Task: estimate the ML model of a dielectric-dependent hybrid + SOC result for Y0.5Bi0.5ScO3/LaScO3 on KTaO3(001) (remark: this method failed a lab check).
Answer: band offset VBM(first layer) − VBM(second layer) 0.91 eV

Q: What does ML-r2SCAN meta-GGA give for the ordered MnSe0.5S0.5 (0001) surface (P6_3/mmc)?
A: The surface formation energy is 0.67 J m-2.